Neural-network predictions for known or invented materials.

We ran ML-DFT-HSE06 on a fluorine-for-oxygen substitution (F_O) in Cu3(PO4)2 (R3, #146) (remark: further charges may be stable) and found that its transition level above valence band (+1/0) is 2.2 eV.